Estimated by a model fitted to DFT

Compound  Method  Work per unit area to separate the interface into two free surfaces [J m-2]
Fd-3m HfMo2(111) on Fd-3m TiW(100) [bcc (100)]  ML-predicted r²SCAN+rVV10  4.85
chromium monoboride (111) on top of iron platinum (101)  ML-predicted r²SCAN+rVV10  3.89